Rough figures, taken from calculations and perturbed at random

Compound  Space group  Case  Method  Remark  Charge transition level (+1/0) below the conduction band minimum [eV]
α-Al2O3  R-3c  Cl on O's site next to Hf on Al's site  approximate HSE06  Cl_O–Hf_Al(0) has rearranged away from the named sites; the host may rearrange around Cl_O–Hf_Al(0)  1.82